Crystal; Symmetry; Case; Functional; Remark; Result
YTaS₂; R-3m; (0001) surface plane; ML-r²SCAN+rVV10; -; E_surf 1.02 J/m^2
1L lead iodide/iridium (111); -; -; ML-r²SCAN+rVV10 with HSE06 band edges; this method failed a lab check; n-type SBH 0.38 eV